Estimated by a model fitted to DFT

| compound | method | remark | result |
|---|---|---|---|
| Cr(110) on Li2SiO3(100) (lithium metasilicate structure) | ML-estimated r²SCAN+rVV10 | this method failed a lab check: a work of adhesion's change between two substrates | ideal work of separation (W_sep) 0.73 J/m² |
| P213 RuSi(100) on I4/mmm Sr4As2O(001) | ML-estimated r²SCAN+rVV10 | - | separation work 1.93 J/m² |
| hexagonal Ru2B3(10-12) on top of body-centered cubic K(110) | ML-estimated r²SCAN+rVV10 | - | separation work 1.45 J/m² |
| body-centered cubic V(100) on top of hexagonal AuSn(10-11) | ML-estimated r²SCAN+rVV10 | - | separation work 3.19 J/m² |